Surrogate-model predictions

| Formula | Method | Remark | Result |
|---|---|---|---|
| monoclinic Y2Si2O7 (110)/half-Heusler HoAuSn (110) | ML-r2SCAN+rVV10 | - | ideal work of separation (W_sep) 1.26 J m⁻² |
| orthorhombic V3B4 (001)/orthorhombic OsP2 (101) | ML-r2SCAN+rVV10 | this method failed a lab check: work of separation | ideal work of separation (W_sep) 4.44 J m⁻² |
| β-Mo2N (100)/trigonal Ag2F (10-10) | ML-r2SCAN+rVV10 | - | ideal work of separation (W_sep) 2.19 J m⁻² |
| rhombohedral MoB2 (10-14)/cubic Mg2Sn (111) | ML-r2SCAN+rVV10 | this method failed a lab check: work of separation | ideal work of separation (W_sep) 1.55 J m⁻² |
| hexagonal Zr5Al3C (10-10)/monoclinic La2Si2O7 (011) | ML-r2SCAN+rVV10 | this method failed a lab check: work of separation | ideal work of separation (W_sep) 0.98 J m⁻² |
| Fm-3m TiC(100) on I4/mmm Ca4Bi2O(001) | ML-r2SCAN+rVV10 | this method failed a lab check: work of separation | ideal work of separation (W_sep) 0.75 J m⁻² |
| cubic CsBr (110)/orthorhombic In4Se3 (010) | ML-r2SCAN+rVV10 | - | ideal work of separation (W_sep) 0.21 J m⁻² |
| TiAl (101)/β-gallia-type Ga2O3 (010) stack | ML-r2SCAN+rVV10 | this method failed a lab check: a work of adhesion's change between two substrates | separation work 3.07 J m⁻² |
| rhombohedral GeTe (11-20)/rhombohedral NaNO3 (0001) | ML-r2SCAN+rVV10 | - | ideal work of separation (W_sep) 0.24 J m⁻² |
| Pm-3m TbMg(111) on Pmmn Cu3Al(100) | ML-r2SCAN+rVV10 | - | ideal work of separation (W_sep) 2.56 J m⁻² |
| orthorhombic BaCl2 (100)/monoclinic V2O5 (001) | ML-r2SCAN+rVV10 | - | ideal work of separation (W_sep) 0.25 J m⁻² |
| Pm-3m ThRh3(111) on P2/c ZnWO4(110) | ML-r2SCAN+rVV10 | this method failed a lab check: work of separation | ideal work of separation (W_sep) 1.93 J m⁻² |